In5Ga4 [C2/m]
functional: ML-r²SCAN+rVV10
estimated bandgap: 0.00 eV

Nb6C5(021) (C2/m)/LiBr(100) (Fm-3m) interface
functional: ML-r²SCAN+rVV10 with HSE06 band edges
remark: this method failed a lab check
φ_Bn: 2.35 eV

Zr2Fe9C2S [P-3m1]
functional: ML-r2SCAN meta-GGA
estimated bandgap: 0.00 eV

ordered GeTe0.5Se0.5 [Pm], Li_i
functional: an ML model of the study of a defect (r²SCAN+rVV10, against HSE06's band edges)
remark: further charges may be stable
defect formation energy (DFE) with E_F at the center of the band gap, under defect-favoring growth conditions: 1.26 eV